Predictions of a model fitted to DFT for materials that may not exist:

ML-r²SCAN run on Se70Te16As14 glass (remark: a learned potential made the glass) finished: DC dielectric constant = 13.7
ML-r²SCAN run on Ni3Tc/amorphous alumina interface (remark: a learned potential made the glass; this method failed a lab check) finished: effective work function = 4.45 eV